{"formula": "monoclinic Ag2CdSiSe2S2", "sg": "#5", "case": "Ni_Cd, at the allowed chemical potentials that minimize its formation energy", "xc": "ML-r2SCAN with HSE06 band edges", "remark": "further charges may be stable", "formation energy for E_F in the middle of the band gap [eV]": 0.5}
{"formula": "tetragonal ScFeIr4Ga2", "sg": "#123", "xc": "ML-r2SCAN", "shear modulus μ [GPa]": 97}
{"formula": "As(01-12)/1L-PtS2 junction", "xc": "ML-r2SCAN+rVV10 with HSE06 band edges", "remark": "this method failed a lab check", "Schottky barrier to the conduction band [eV]": 0.6}
{"formula": "rhombohedral In3CuSb2Se4S2", "sg": "#166", "xc": "ML-HSE06", "estimated band-gap energy [eV]": 0.2}
{"formula": "PbP6N12H4", "sg": "Fmm2", "case": "(120) surface", "xc": "ML-RPBE", "DFT-RPBE adsorption energy E_ads of H [eV]": -0.6}
{"formula": "a-Si0.8Al0.2O1.9/Ga2AsP heterojunction", "xc": "ML-r2SCAN with hybrid band edges", "remark": "a learned potential made the glass; this method failed a lab check", "E_c(Si0.8Al0.2O1.9) - E_c(Ga2AsP) [eV]": 3.4}
{"formula": "Ba4LaGa5", "sg": "P4/mbm", "xc": "ML-r2SCAN", "ΔH_f [eV atom⁻¹]": -0.4}
{"formula": "monoclinic Bi4Se4", "sg": "#15", "xc": "ML-r2SCAN+rVV10", "remark": "without LO-TO splitting", "highest phonon wavenumber at q = 0 (without LO–TO splitting) [cm^-1]": 165}